- Al2 Be6 Si1 Te6 (R3m, no. 160): ML-G0W0 with spin-orbit coupling predicted energy band gap 1.64 eV